Q: What does ML-r²SCAN give for the (10-14) surface of Zr3Sb9Os2Pb2 in R-3m?
A: The adsorption energy of OH by r2SCAN is -1.0 eV.

Q: What does ML-RPBE give for Pd$_{5}$Zn$_{2}$Si(100) surface in Pbam?
A: The adsorption energy of H by RPBE is -0.1 eV.

Task: estimate the ML-r²SCAN result for RhGa$_{6}$AlErLa$_{2}$(210) surface in Pnma.
Answer: adsorption energy of S by r2SCAN -2.4 eV

Q: What does ML-r²SCAN give for GaNiMn(10-12) surface in P6$_{3}$/mmc?
A: The adsorption energy of O by r2SCAN is -0.6 eV.

Q: What does an ML model of the study of adsorption in HSE06 (starting from r²SCAN's structures) give for Pd$_{2}$LaGe$_{3}$(11-23) surface in P6/mmm?
A: The adsorption energy of H by HSE06 is -0.1 eV.

Q: What does ML-BEEF-vdW, on RPBE's structures give for Sn$_{4}$Pt$_{3}$Th$_{3}$(411) surface in I-43d?
A: The adsorption energy of H by BEEF-vdW is -0.3 eV.

Q: What does ML-r²SCAN give for V$_{4}$TiB$_{6}$(201) surface in Cmmm?
A: The adsorption energy of F by r2SCAN is -1.8 eV.

Q: What does ML-BEEF-vdW, on RPBE's structures give for Ga$_{2}$RhLa$_{5}$(111) surface in Pbam?
A: The adsorption energy of O by BEEF-vdW is -3.1 eV.